compound	space group	system	theory	result
NbMo2O8	#8	-	ML-r²SCAN+rVV10	estimated band gap 0.1 eV
Y2Ti2Hg	#127	(201) facet	ML-RPBE	adsorption energy of H by RPBE -1.0 eV
Pt4CuSb3	#1	-	ML-r²SCAN+rVV10	plasma frequency 3.9 eV
C14H11N3O2	#2	-	ML-r²SCAN+rVV10	estimated band gap 2.4 eV